# Estimates from a network trained on simulations for real and hypothetical materials

ML-r²SCAN run on Sr2AuF6 (Cmce), at 300 K finished: phonon thermal conductivity of the isotopically pure crystal = 3.17 W/m·K
ML-r²SCAN run on Nb3Mn on amorphous ZrO2 (remark: a learned potential made the glass; this method failed a lab check) finished: effective work function = 3.91 eV
ML-r²SCAN run on film of NiAs2 on GaSb(100) finished: interfacial energy σ = 0.83 J m⁻²
an ML model of the study of a defect (r2SCAN+rVV10, against HSE06's band edges) run on CdIn4As4S (R3m), interstitial Al (remark: further charges may be stable) finished: ΔHf of the defect at EF = E_VBM + Eg/2 in its most favorable growth limit = 1.84 eV
ML-r2SCAN+rVV10 run on tetragonal Hg2SnGeAs4(114) slab (I-4) finished: surface energy γ = 0.64 J m⁻²
ML-r2SCAN with HSE06 band edges run on tetragonal LiZnAsO4 (I-4), arsenic self-interstitial, at the defect's most favorable μ limit (remark: further charges may be stable) finished: formation energy with the Fermi level at midgap = 3.65 eV
ML-r2SCAN+rVV10 run on F-43m BeTe(110) on P-4m2 Al2AsP(001) [zincblende (100)] (remark: this method failed a lab check) finished: work of separation (WoS) = 0.66 J m⁻²
ML-r²SCAN run on monoclinic Li2Y2B2TeO10 (P2_1/c) finished: average electron effective mass = 0.93 mₑ
ML-r2SCAN+rVV10 run on hexagonal Ba4MgRh2Cu (P-6m2) finished: bulk modulus B = 18.2 GPa
ML-r²SCAN run on rhombohedral Mg12IrIn6(3-1-21) slab (R-3) finished: WF = 3.78 eV
ML-r²SCAN run on KCa2(BO3)Br2 (R32) finished: effective mass of holes = 4.1 mₑ
ML-r2SCAN+rVV10 with HSE06 band edges run on film of NbAs(001) on BaI2(001) (remark: this method failed a lab check) finished: n-type barrier height = 0.74 eV
ML-r2SCAN with HSE06 band edges run on B2TeO6 (R-3), interstitial O (remark: further charges may be stable) finished: charge-state transition level (+1/0) referenced to the VBM = 1.59 eV
ML-r2SCAN+rVV10 run on USb2TeS14 (Fddd), at 300 K finished: phonon thermal conductivity of the isotopically pure crystal = 0.78 W/m·K
ML-r²SCAN run on monoclinic Sr7In2Se6F8 (C2/m), neutral indium-site vacancy, In-rich finished: energy of formation = 3.18 eV
ML-r2SCAN+rVV10 run on orthorhombic GdSnTe6(001) slab (Amm2) finished: surface energy γ = 0.19 J m⁻²